Estimates, from a fitted model

For each compound: ML-estimated volume per atom [Å³]; ML-estimated indentation hardness [GPa]; ML-estimated thermal conductivity κ [W/(m K)]; ML-estimated melting temperature T_m [K]; ML-estimated Debye temperature [K]
BaCuCl₄: 26.0 1.06 0.9 871 190
Cs₃GaSn₂TeSe₆: 35.0 1.35 0.40 960 140
CdIn₂CuSe₄: 26.4 1.80 2.8 1211 200
FeC11S6Br2: 20.6 2.30 3.2 677 200
Tl₄PbBr₆: 33.2 0.291 0.27 634 110
K₂ZnO₀.₀₅S₁.₉₅: 26.3 1.08 1.4 1122 250
magnesium indium telluride (space group I4̄): 34.4 1.54 1.3 1057 170
Ca₃Zr₂H₄N₆: 12.56 5.8 9 1450 440
LiSmGeO₄: 11.99 6.7 3.2 1636 460
SrFe₃Si₂HO₉: 11.28 7.2 2.4 1452 490
KNbCu2S4: 23.4 2.23 1.6 1150 240
Cd3P4H20C4N2O12: 10.01 1.59 1.1 645 310
Ir₂S₄Te₃Br₈O₂: 27.7 1.57 0.8 559 140
Rb₂Dy₄Cu₄Se₉: 24.3 2.42 1.1 1404 220
EuAl (space group Cmcm): 28.2 1.66 4.7 1209 230
KCa₄La₃O₉: 16.02 6.1 2.0 2153 430
ZrSiAs (space group Pnma): 17.86 8.8 16 1854 460
Cs₂Na₂GeO₄: 18.27 2.57 1.0 1147 260
Gd₄GaAsS₉: 21.8 3.48 0.9 1462 280
LiSn₄C: 22.5 2.55 10 710 210
Br₆LiRb₂Tl: 33.7 0.58 0.34 633 120
Ni2O: 10.00 4.52 24 1466 390
Ni2BiBAs2Se10: 22.9 1.91 1.1 840 190
AsH₅CBrO₂: 12.51 0.89 1.3 431 220